These calculated values have been blurred a little, so none is exact

1. monoclinic HfO2 (space group P21/c), Zr_Hf-Li_i complex: approximate HSE06 (remark: some electrons of Zr_Hf–Li_i(0) may be the host's own) +1/0 level, VBM-referenced 5.83 eV